Estimates, from a fitted model

# ML-estimated ΔH_f [eV/atom]; ML-estimated polycrystalline bulk modulus [gigapascals]
Na3MgMnH3F12, -2.66 35.8
NbO4, -1.84 32.1
Au4Tm, -0.57 130
CuRh3, 0.01 224
Ca2Te3O8, -1.95 35.5
HgTeMo2Se3S, -0.52 52
K3ClBr2, -2.12 16.5
V5Te9, -0.43 36.9
ZrCl4O12, -0.56 21.8
MnCl3, -1.28 15.3
GeO7Ta2, -2.69 142
BaGeS3 (space group Pnma, orthorhombic), -1.36 29.6
PbCaO3, -1.99 130
NbDy3, -0.02 51
LaNaCs2PBr9, -1.64 12.9
Sr3Fe4, 0.13 35.2